crystal  method  remark  valence band lineup (NaTaO₃ measured from NaTa₀.₅Nb₀.₅O₃) [eV]
junction between NaTaO₃ and NaTaₓNb₁₋ₓO₃ (x = 0.5) on YAlO₃(001)  an ML model of a dielectric-dependent hybrid + spin-orbit coupling  this method failed a lab check  -0.13